Formula; Symmetry; Case; Method; Remark; Result
Cu2SeGeS4; I-42m, no. 121; -; ML-r2SCAN+rVV10; -; elastic shear modulus 29.6 GPa
Ni12GeB5; Cmcm, no. 63; -; ML-r²SCAN; -; elastic shear modulus 91 GPa
MgTe; P63mc; interstitial Te; ML-HSE; further charges may be stable; ε(+/0) − Ev 0.58 eV
Pt3Sn intermetallic; Cmcm, no. 63; interchange of one Pt atom and one Sn atom, charge: 0; ML-r²SCAN; -; formation energy of a close antisite pair 1.64 eV
TaPt3 on an AlGaN2 (10-10) substrate; -; -; ML-r²SCAN; -; γ_int 1.80 J/m^2
potassium oxide K7O3; P2/m, no. 10; (1 2 -1) facet; ML-r2SCAN+rVV10; -; surface energy γ 0.19 J/m^2
two-layer TaMoS4; -; -; ML-r2SCAN+rVV10; this method failed a lab check; work of separation W_sep 0.376 J/m^2
Sc9Fe6Co3Sn55As2; C2; -; ML-r²SCAN; -; estimated VBM–CBM gap 0.00 eV